SmZn<sub>3</sub>P<sub>3</sub> [P6<sub>3</sub>/mmc, No. 194]
functional: ML-r2SCAN shifted to the HSE06 gap
theoretical maximum power conversion efficiency of a 0.5 μm thick solar cell from direct absorption: 5.2 %

Rb2YTbS4 [P2/m]
functional: ML-r2SCAN shifted to the HSE06 gap + SOC
theoretical maximum power conversion efficiency of a 0.5 μm thick solar cell from direct absorption: 1.3 %

Ca2GePuO6 [C2/m]
functional: ML-r2SCAN shifted to the HSE06 gap
theoretical maximum power conversion efficiency of a 0.5 μm thick solar cell from direct absorption: 3.5 %

Mn<sub>2</sub>NbV<sub>3</sub>(PO<sub>4</sub>)<sub>6</sub> [P6<sub>3</sub>/mmc, No. 194]
functional: ML-r2SCAN+U shifted to the HSE06 gap
theoretical maximum power conversion efficiency of a 0.5 μm thick solar cell from direct absorption: 9.5 %

TlCrV<sub>2</sub>O<sub>7</sub> [P2<sub>1</sub>/m, No. 11]
functional: ML-r2SCAN+U shifted to the HSE06 gap
theoretical maximum power conversion efficiency of a 0.5 μm thick solar cell from direct absorption: 3.0 %

BaCr(LiO<sub>3</sub>)<sub>2</sub> [P-1, No. 2]
functional: ML-r2SCAN+U shifted to the HSE06 gap
theoretical maximum power conversion efficiency of a 0.5 μm thick solar cell from direct absorption: 4.3 %

Sr<sub>5</sub>SeO<sub>4</sub> [Immm, No. 71]
functional: ML-r2SCAN+rVV10 shifted to the HSE06 gap
theoretical maximum power conversion efficiency of a 0.5 μm thick solar cell from direct absorption: 0.4 %

BaZr2O6 [C2/m]
functional: ML-r2SCAN shifted to the HSE06 gap
theoretical maximum power conversion efficiency of a 0.5 μm thick solar cell from direct absorption: 0.0 %

CdV<sub>6</sub>Br<sub>8</sub> [R-3, No. 148]
functional: ML-r2SCAN+rVV10 shifted to the HSE06 gap
theoretical maximum power conversion efficiency of a 0.5 μm thick solar cell from direct absorption: 11.8 %

Y4GaPS9 [Aea2]
functional: ML-r2SCAN shifted to the HSE06 gap
theoretical maximum power conversion efficiency of a 0.5 μm thick solar cell from direct absorption: 4.4 %

Zn<sub>9</sub>O<sub>17</sub> [P-1, No. 2]
functional: ML-r2SCAN+U shifted to the HSE06 gap
theoretical maximum power conversion efficiency of a 0.5 μm thick solar cell from direct absorption: 0.4 %

Ba<sub>2</sub>CaTeSe<sub>5</sub> [Cmc2<sub>1</sub>, No. 36]
functional: ML-r2SCAN+rVV10 shifted to the HSE06 gap
theoretical maximum power conversion efficiency of a 0.5 μm thick solar cell from direct absorption: 21.9 %

HfSnO<sub>4</sub> [P2<sub>1</sub>, No. 4]
functional: ML-r2SCAN shifted to the HSE06 gap
theoretical maximum power conversion efficiency of a 0.5 μm thick solar cell from direct absorption: 0.0 %

B<sub>40</sub>H<sub>24</sub>F<sub>4</sub>N<sub>2</sub>O<sub>8</sub>In<sub>2</sub> [P-1, No. 2]
functional: ML-r2SCAN+rVV10 shifted to the HSE06 gap
theoretical maximum power conversion efficiency of a 0.5 μm thick solar cell from direct absorption: 0.3 %

C<sub>8</sub>H<sub>6</sub>Cl<sub>3</sub>BrO<sub>6</sub>S [P-1, No. 2]
functional: ML-r2SCAN+rVV10 shifted to the HSE06 gap
theoretical maximum power conversion efficiency of a 0.5 μm thick solar cell from direct absorption: 0.0 %

Te<sub>12</sub>H<sub>24</sub>Br<sub>2</sub>KN<sub>4</sub>O<sub>18</sub>Sr<sub>2</sub> [P-1, No. 2]
functional: ML-r2SCAN+rVV10 shifted to the HSE06 gap
theoretical maximum power conversion efficiency of a 0.5 μm thick solar cell from direct absorption: 10.5 %